- melt-quenched amorphous cobalt-silicon-boron (51 at.% Co, 36 at.% Si and 13 at.% B): ML-r²SCAN (remark: a learned potential made the glass; the modulus is about 15% above a fully relaxed glass's) elastic modulus (E) 194 GPa
- glassy Al0.44Zn0.27In0.2Ga0.09O1.365: ML-r²SCAN+rVV10 (remark: a learned potential made the glass) elastic modulus (E) 116 GPa
- melt-quenched amorphous Hf28.9Al3.8In2.1O61.9N3.3: ML-r²SCAN+rVV10 (remark: a learned potential made the glass) elastic modulus (E) 152 GPa
- melt-quenched amorphous Ti20.5Hf10.1Sr4.2O65.3: ML-r²SCAN+rVV10 (remark: a learned potential made the glass) elastic modulus (E) 116 GPa
- melt-quenched amorphous Hf22.8Nb7.1Zr2.3O67.8: ML-r²SCAN+rVV10 (remark: a learned potential made the glass) elastic modulus (E) 134 GPa
- melt-quenched amorphous In/Ti-doped B2O3 (16 cation % In and 7 cation % Ti): ML-r²SCAN+rVV10 (remark: a learned potential made the glass) elastic modulus (E) 51.8 GPa
- melt-quenched amorphous SiB0.351 (ρ = 2.174 g/cm³): ML-r²SCAN+rVV10 (remark: a learned potential made the glass) elastic modulus (E) 117 GPa
- amorphous Ga61Si39 oxynitride with 14% N: ML-r²SCAN+rVV10 (remark: a learned potential made the glass) elastic modulus (E) 100 GPa
- amorphous Hf40B33Si27 oxynitride with 15% N: ML-r²SCAN+rVV10 (remark: a learned potential made the glass) elastic modulus (E) 98 GPa
- melt-quenched amorphous germanium-antimony-tellurium (31 at.% Ge, 37 at.% Sb and 32 at.% Te): ML-r²SCAN+rVV10 (remark: a learned potential made the glass) elastic modulus (E) 31.5 GPa
- amorphous Sb21Hf10Te69: ML-r²SCAN+rVV10 (remark: a learned potential made the glass) elastic modulus (E) 22.6 GPa
- amorphous Si65Zr20Hf15 oxynitride with 24% N: ML-r²SCAN+rVV10 (remark: a learned potential made the glass) elastic modulus (E) 112 GPa